At the ML-r2SCAN level, a (0001) slab of Rb4Bi3TaO12 (#148) shows an ionization potential of 4.60 eV.

At the ML-r2SCAN level, the (121) surface of CeTiO4 (P2/c) shows an ionization potential of 7.02 eV.

According to ML-r2SCAN+rVV10, a (110) slab of Au3PSe4 (#31) has an ionization potential of 5.32 eV.

According to ML-r2SCAN, a (010) slab of BaLu2O4 (#63) has an ionization potential of 4.19 eV.